Estimated by a model fitted to DFT

{"compound": "Fd-3m YNi2(100) on P6/mmm ZrB2(11-20)", "method": "estimated r2SCAN+rVV10", "work of separation [J/m^2]": 3.86}